Neural-network predictions for possibly hypothetical materials:

Pd7Co4Fe (P-1, no. 2), (2-11) face by ML-RPBE => RPBE ΔE_ads(*N) 0.29 eV
Ge2ON2 (Aea2, no. 41), (110) face by ML-r²SCAN => ionisation energy 6.86 eV
V6RuSrCu5O23 (P21, no. 4) by ML-r²SCAN+U+rVV10 => bulk elastic modulus 83 GPa
Y2MoO7 (P2/c, no. 13), (011) face by ML-r²SCAN+rVV10 => ionisation energy 7.01 eV
PtIr2Ti3 (P4/mmm, no. 123) by ML-r²SCAN => bulk elastic modulus 226 GPa
HgZn3Te4 (P-43m, no. 215), T/K = 300 by ML-r²SCAN+rVV10 => isotope-pure lattice thermal conductivity (LTC) 3.08 W m⁻¹ K⁻¹
a-Ta12.9Ca9.5La9.1Pb6.5O62 by ML-r²SCAN+rVV10 (remark: a learned potential made the glass) => density ρ 6.84 g cm⁻³
Ga2Se5 (C2, no. 5) by ML-r²SCAN => effective hole mass 1.07 m₀
Al0.8125Ga0.1875P/In0.4375Al0.5625As on GaAs(001) by ML-HSE06 + spin-orbit coupling (remark: this method failed a lab check) => conduction band lineup (In0.4375Al0.5625As measured from Al0.8125Ga0.1875P) 0.41 eV
NiV on amorphous HfO2 by ML-r²SCAN (remark: a learned potential made the glass) => work of separation with slabs frozen at the interface geometry 2.81 J m-2
B impurity in Ti at T = 900 K by ML-r²SCAN => segregation free energy at grain boundaries (ΔF_seg) -0.33 eV
In2MgSiN4 (I-42m, no. 121), V_N center by ML-r²SCAN with HSE06 band edges (remark: further charges may be stable) => (+1/0) level relative to the valence band maximum 2.43 eV
6H-SiC(000-1)–Ti5Sn3 interface by ML-r²SCAN with HSE06 band edges (remark: this method failed a lab check) => electron injection barrier 0.94 eV
rhombohedral Sr3P2O8(0001)/tetragonal BaTiO3(210) by ML-r²SCAN+rVV10 with HSE06 band edges => valence band lineup (Sr3P2O8 measured from BaTiO3) -1.32 eV
Hf3CuTe4 (P2/c, no. 13) by ML-HSE06 => estimated band gap 0.00 eV
a-GeSiSeS (atomic ratio Ge:Si:Se:S = 19:35:30:16) by ML-r²SCAN+rVV10 (remark: a learned potential made the glass) => formation energy E_f -0.21 eV per atom